Values estimated by a neural network for materials that may not exist (not simulated directly).

cobalt in palladium at 850 K; ML-r²SCAN; ΔG_seg (bulk → GB): -0.17 eV
InVO4(011)/SnF4(001) heterojunction; ML-r2SCAN+rVV10 with HSE06 band edges; valence band offset ΔEv (positive if lower in SnF4): 2.46 eV